ML-r2SCAN+rVV10 gives Rh(111) in contact with Ca-terminated CaZrO3(010) (orthorhombic perovskite type) (remark: this method failed a lab check) a W_sep of 1.3 J/m2.

ML-r²SCAN gives ScGa on top of InAlAs2(001) an interfacial energy γ of -0.5 J/m2.

ML-r2SCAN, quasi-harmonic to first order gives Ca2YSc3C4 (Cmce) an αV/3 at 300 K (r2SCAN) of 8 10⁻⁶/K.

ML-r²SCAN gives V in the Pt matrix (T = 850 K) a ΔG_seg at grain boundaries of 0.0 eV.

ML-r2SCAN+rVV10 gives one gadolinium and one hydrogen atom with their lattice sites swapped in Gd2H4Se (R-3m) (charge: 0) an energy required to interchange two atoms on nearby lattice sites of 7.5 eV.

ML-RPBE predicts that PdIrBa6(100) surface (C2/m) has a RPBE Ead(CH3) of 0.6 eV.

ML-r2SCAN+rVV10 gives the (0001) surface of Al2S3 (R-3c) a VBM depth below vacuum of 7.4 eV.

an ML model of the study of a defect (r2SCAN, against HSE06's band edges) predicts that the V_{O} defect in AlMgBO4 (Pc) (remark: further charges may be stable) has a defect formation energy for a midgap Fermi level, minimized over the allowed atomic chemical potentials of 2.3 eV.

ML-r2SCAN+rVV10 predicts that KGeSb (P6_3mc) has a shear modulus of 20 GPa.

ML-HSE gives P on N's site in Ba2ZnN2 (I4/mmm) (remark: further charges may be stable) a donor level (0/+1) above Ev of 0.3 eV.

ML-HSE06 + SOC gives Si0.4375Ge0.5625/Si0.59375Ge0.40625 on Si(110) (remark: this method failed a lab check) a conduction band offset Ec(Si0.59375Ge0.40625) − Ec(Si0.4375Ge0.5625) of 0.0 eV.

ML-r²SCAN gives Ti2ZrN4(130) surface (Cmcm) a VBM depth below vacuum of 4.3 eV.

ML-r2SCAN+rVV10 gives the (010) surface of Y3NbTe4 (Cmmm) a surface energy of 0.5 J/m2.

ML-r2SCAN+rVV10 gives magnesium chloride (P-3m1) (remark: without LO-TO splitting) a top zone-centre optical mode of 351 cm-1.

ML-r²SCAN gives WB2 on top of 3C-SiC(100) an interfacial energy γ of 2.1 J/m2.

an ML model of a learned potential gives non-crystalline MgO–Al2O3–La2O3 (69.3 mol% MgO, 20.9 mol% Al2O3, 9.8 mol% La2O3) a density (d) of 3.7 g cm⁻³.